Crystal, Space group, Method, Remark, Estimated bandgap [eV]
Ca5 Ge2 O19 P4, #97, ML-HSE06 hybrid DFT, -, 6.1
CaP2, P21/c, ML-HSE06 with spin-orbit coupling, -, 1.3
B1 Ga1 N2, #122, ML-DD-RSH-CAM, -, 5.2
InNbSe2S2, C2, ML-DD-r²SCANH with spin-orbit coupling, -, 1.3
O13 Sn4 Te1 Ti3, #2, ML-HSE06 hybrid DFT, -, 1.9
H16 Li31 Mn1 O7 P1, #99, ML-HSE06 hybrid DFT, -, 3.0
Li1 O6 Sc1 Ti2, #146, ML-HSE06 hybrid DFT, -, 5.1
SrCrF5, P21/c, ML-HSE06 hybrid DFT, -, 5.3
Co2 Cu1 Ho1 Sb1 Si1, #186, ML-HSE06 hybrid DFT, 4f levels left out, 0.0
Br2 Cr4 O3 S3, #31, ML-HSE06 hybrid DFT, -, 0.0
MnZn2Ni6P9O32, P21/c, ML-HSE06 hybrid DFT, -, 2.9
NaGaSnP2, R3m, ML-HSE06 hybrid DFT, -, 1.1
Li1 O6 Pa1 U1, #150, ML-HSE06 hybrid DFT, -, 3.7
Sr7MgBi4Cl4, Pc, ML-HSE06 hybrid DFT, -, 1.4
O14 Si16 Sr1 Y4, #8, ML-HSE06 hybrid DFT, -, 1.3
gold(I) bromide, #141, ML-DD-r²SCANH with spin-orbit coupling, -, 2.7
Ce1 Cu1 F8 Na2, #2, ML-HSE06 hybrid DFT, -, 3.7
Bi1 K1 Mo2 O9, #149, ML-HSE06 hybrid DFT, -, 3.3
Ca3ZnSe4, Cmmm, ML-HSE06 hybrid DFT, -, 2.5
F12 In1 Mo1 Sc1, #9, ML-HSE06 hybrid DFT, -, 4.8
N6 Th1 Ti5, #12, ML-HSE06 hybrid DFT, -, 0.0
Br9 Fr2 Rb1 Sb2, #164, ML-HSE06 hybrid DFT, -, 2.3
C5 Fe2 Hf6 Sc4, #160, ML-HSE06 hybrid DFT, -, 0.0
Ag7 Cu1 Se8 Sn4 Te4, #156, ML-HSE06+D3, -, 0.0
Cs2Se, Fm-3m, ML-GW (G0W0 from r²SCAN), -, 3.6
Ag3 S3 Te1, #11, ML-HSE06 hybrid DFT, -, 0.0
Ir1 K1 O6 Sr1 W1, #216, ML-HSE06 hybrid DFT, -, 2.3
C₁₆H₁₈O₄, #14, ML-HSE06 hybrid DFT, -, 4.0
O6 Se1 Tm2, #136, ML-DD-r²SCANH with spin-orbit coupling, 4f levels left out, 4.9
Cs1 Cu1 Ti1, #12, ML-HSE06 hybrid DFT, -, 0.0
Ca4 Fe1 Ge7 S28 Zr4, #1, ML-HSE06 hybrid DFT, -, 1.2
Na5LaBe4W5O23, P-1, ML-HSE06 hybrid DFT, -, 5.9